Machine-learning estimates for real and hypothetical materials.

We ran ML-r2SCAN on the InGaAs$_{2}$(001)/Os interface and found that its interfacial energy per unit area (γ$_{int}$) is 1.84 J/m2. We ran ML-r2SCAN on the Si(111)/Pt$_{2}$Ge interface and found that its interfacial energy per unit area (γ$_{int}$) is -0.70 J/m2. We ran ML-r2SCAN on V2Ga5 on InGaP2(001) and found that its interfacial energy per unit area (γ$_{int}$) is 0.83 J/m2. We ran ML-r2SCAN on the Ga$_{2}$AsSb(001)/α-FeSi$_{2}$ interface and found that its interfacial energy per unit area (γ$_{int}$) is 1.73 J/m2.